Surrogate-model predictions

estimated r2SCAN+rVV10 gives a film of 4H SiC(0001)B on cubic HfO2(111) an ideal work of separation of 2.1 J/m².

estimated r2SCAN+rVV10 predicts that Pm-3m ErMg(110) on P6322 Ni3N(10-11) has an ideal work of separation of 4 J/m².